Estimated by a model fitted to DFT

cubic K2PdCl6(110) on a cubic Si(111) substrate / ML-estimated r2SCAN+rVV10 / separation work: 1.95 J/m^2